Machine-learning estimates for known or invented materials.

A (110) slab of Ca5ZrMnMoO10 [P-1] (from the bulk band edges) was studied in ML-r2SCAN+U, where its ionization energy equals 2.95 eV.

A (001) slab of GdPSe3S [P-1] (from the bulk band edges) was studied in ML-HSE, where its ionization energy equals 6.54 eV.

A (110) slab of C8H10Cl2CuN4Se2 [C2/c] (from the bulk band edges) was studied in ML-HSE, where its ionization energy equals 6.69 eV.

Within ML-r²SCAN, a (012) slab of ScBiF6 [P2_12_12] (from the bulk band edges) is found to have an ionization energy of 8.68 eV.

Within ML-HSE, a (0001) slab of Mn2ZrO6 [P-31m] (from the bulk band edges) is found to have an ionization energy of 9.40 eV.

The (111) surface of LaNd3O6 [Ia-3] (from the bulk band edges) was studied in ML-HSE (remark: 4f levels left out), where its ionization energy equals 6.14 eV.

Within ML-r²SCAN, a (110) slab of Li4Al3Si3O12Br [P-43n] (from the bulk band edges) is found to have an ionization energy of 7.66 eV.

A (0001) slab of Na2Ba4O5 [P-3m1] (from the bulk band edges) was studied in ML-HSE, where its ionization energy equals 3.20 eV.